Calculated results with some random noise added

tetragonal strontium titanium oxide, Mg_Ti–Na_Sr center by approximate HSE06 (remark: sensitive to the host's soft mode; the perfect host can distort, which the reference lacks; the host may rearrange around Mg_Ti–Na_Sr(0); the host may rearrange around Mg_Ti(0)) → Eb (neutral pair from neutral constituents, positive if bound) 0.56 eV
Si (elemental silicon), magnesium diffusing interstitially, +2 charge state by approximate HSE06 → 3D migration barrier 0.94 eV
rutile germanium oxide (space group P42/mnm, tetragonal), iron diffusing interstitially, +3 charge state, unpaired electrons: 1 by approximate HSE06 (remark: By the program's test, r2SCAN's top is a crossing of two electronic states, and not a smooth saddle; If the spin changes on the way, to 3 unpaired electrons, the barrier in r2SCAN in the smaller cell could be as low as 1.03 eV; If the spin changes on the way, to 5 unpaired electrons, the barrier in r2SCAN could be as low as 0.42 eV; In HSE06 the form with 5 unpaired electrons is 0.19 eV lower, and its own barrier is 0.32 eV) → ΔEm ([0 0 1] direction) 1.62 eV
baddeleyite-type hafnium dioxide, Al_Hf–N_O center by approximate HSE06 → charge-state transition level (2+/3+) referenced to the VBM 1.14 eV
α-quartz silicon(IV) oxide (space group P3221, trigonal), C_Si–V_Si center by approximate HSE06 (remark: the host may rearrange around C_Si–v_Si(-1); C_Si–v_Si(-2) has rearranged away from the named sites; the host may rearrange around C_Si–v_Si(-2); C_Si–v_Si(-2) may not be converged; C_Si–v_Si can rearrange into a lower defect) → charge-state transition level (2-/1-) referenced to the VBM 3.95 eV
c-indium sesquioxide, F_i–H_i center by approximate HSE06 (remark: F_i can rearrange into a lower defect) → Eb ((F_i-H_i)^• from F_i^× + H_i^•, positive if bound) 0.39 eV
ZrSiO4 (zirconium(IV) silicate) (space group I41/amd, tetragonal), N_O–Y_Zr center by approximate HSE06 → Eb ((N_O-Y_Zr)^× from N_O^• + Y_Zr′, positive if bound) 0.81 eV
HfSiO4 (hafnium(IV) silicate) (space group I41/amd, tetragonal), Si_Hf–Si_Hf center by approximate HSE06 (remark: Si_Hf–Si_Hf(+4) may not be converged) → charge-state transition level (3+/4+) referenced to the VBM 0.15 eV
4H-carborundum (space group P63mc, hexagonal), Si_C–Si_C center by approximate HSE06 → Eb ((Si_C-Si_C)^× from Si_C^× + Si_C^×, positive if bound) -0.21 eV
2H-molybdenum(IV) sulfide (space group P63/mmc, hexagonal), N_S–Se_S center by approximate HSE06 → Eb (neutral pair from neutral constituents, positive if bound) -0.06 eV
GaN (gallium mononitride), P_N–V_Ga center by approximate HSE06 (remark: P_N–v_Ga can rearrange into a lower defect) → charge-state transition level (2-/1-) referenced to the VBM 2.32 eV
rhombohedral lanthanum aluminum oxide (space group R-3c, rhombohedral), V_La–V_O center by approximate HSE06 → Eb ((V_La-V_O)′′ from V_La′′′ + V_O^•, positive if bound) 0.43 eV
alpha-Al2O3 (space group R-3c), Si on Al's site next to Ti on Al's site by approximate HSE06 → Eb ((Si_Al-Ti_Al)^• from Si_Al^• + Ti_Al^×, positive if bound) -0.14 eV
Ge (germanium), V_Ge–Li_i center by approximate HSE06 (remark: the atom fills the vacancy) → charge-state transition level (2-/1-) referenced to the VBM 0.5 eV
InGaZnO4 (indium gallium zinc oxide) (space group P2/m, monoclinic), Li_Zn–V_Zn center, ordered alloy phase by approximate HSE06 (remark: the host may rearrange around Li_Zn–v_Zn(0)) → charge-state transition level (2-/0) referenced to the VBM 1.73 eV
zinc-blende SiGe (space group F-43m), C on Si's site next to P on Ge's site, an ordered alloy by approximate HSE06 (remark: C_Si–P_Ge(0) can rearrange into a lower defect; C_Si(0) can rearrange into a lower defect) → Eb (neutral pair from neutral constituents, positive if bound) 0.18 eV
cubic yttrium(III) oxide, Hf_Y–Hf_Y center by approximate HSE06 → Eb ((Hf_Y-Hf_Y)^× from Hf_Y^× + Hf_Y^×, positive if bound) -0.06 eV
BN (space group F-43m), Zn migration by the vacancy mechanism, zinc-blende, on B's site, paired with a vacancy of B, charge -4 by approximate HSE06 (remark: The guest and the vacancy have formal charges of one sign, so they may repel, and be kept together only by the definition) → 3D migration barrier 3.62 eV
GaP (gallium monophosphide), N_P–O_P center by approximate HSE06 → Eb ((N_P-O_P)′ from N_P^× + O_P′, positive if bound) 0.37 eV
wurtzite beryllium monoxide (space group P63mc, hexagonal), B_Be–V_O center by approximate HSE06 (remark: B_Be–v_O can rearrange into a lower defect) → Eb ((B_Be-V_O)^• from B_Be^• + V_O^×, positive if bound) 0.45 eV
GaSb (gallium(III) antimonide), Be_Ga–Te_Sb center by approximate HSE06 → Eb (neutral pair from neutral constituents, positive if bound) 1.24 eV
MgO (magnesium monoxide), fluorine diffusing interstitially, +1 charge state by approximate r2SCAN (remark: At the highest saddle the closed shell isn't the lowest electronic state) → 3D migration barrier 2.29 eV
HfZrO4 (space group Pc), Al on Hf's site next to Ta on Hf's site, an ordered alloy by approximate HSE06 (remark: some electrons of Al_Hf–Ta_Hf(-4) may be the host's own; Al_Hf–Ta_Hf(-4) may not be converged) → charge-state transition level (4-/2-) referenced to the VBM 4.99 eV
CaF2 (space group Fm-3m), In migration by the vacancy mechanism, fluorite-type, on Ca's site, paired with a vacancy of Ca, charge -1 by approximate r2SCAN → 3D migration barrier 2.12 eV
2H-tungsten(IV) selenide, P_Se–V_W center by approximate HSE06 (remark: P_Se–v_W(0) can rearrange into a lower defect; P_Se–v_W can rearrange into a lower defect) → Eb (neutral pair from neutral constituents, positive if bound) 0.42 eV
GaAs (gallium monoarsenide), Zn_Ga–V_Ga center by approximate HSE06 (remark: Zn_Ga–v_Ga can rearrange into a lower defect) → charge-state transition level (3-/2-) referenced to the VBM 0.69 eV
wurtzite ZnO (space group P63mc), In on Zn's site next to Si on Zn's site by approximate HSE06 → Eb ((In_Zn-Si_Zn)^••• from In_Zn^• + Si_Zn^••, positive if bound) -0.99 eV
monoclinic gallia, Fe_Ga–S_O center by approximate HSE06 (remark: Fe_Ga–S_O(+6) may not be converged; the host may rearrange around Fe_Ga–S_O(+6); S_O(+4) may not be converged; the host may rearrange around S_O(+4)) → Eb ((Fe_Ga-S_O)^•••••• from Fe_Ga^• + S_O^•••• + h⁺, positive if bound) 0.31 eV
AlAs (aluminium arsenide), vacancy-mediated zinc diffusion on the aluminum sublattice, -4 charge state by approximate HSE06 (remark: The guest and the vacancy have formal charges of one sign, so they may repel, and be kept together only by the definition) → 3D migration barrier 2.02 eV
wurtzite AlN (space group P63mc), Si on Al's site next to a vacancy of N by approximate HSE06 → Eb ((Si_Al-V_N)^× from Si_Al^• + V_N′, positive if bound) 1.07 eV
m-zirconium oxide, Hf_Zr–F_i center by approximate HSE06 (remark: Hf_Zr–F_i(+1) can rearrange into a lower defect; Hf_Zr–F_i can rearrange into a lower defect) → charge-state transition level (0/1+) referenced to the VBM 1.07 eV
CdTe (cadmium(II) telluride), vacancy-mediated titanium diffusion on the cadmium sublattice, neutral by approximate HSE06 → 3D migration barrier 1.58 eV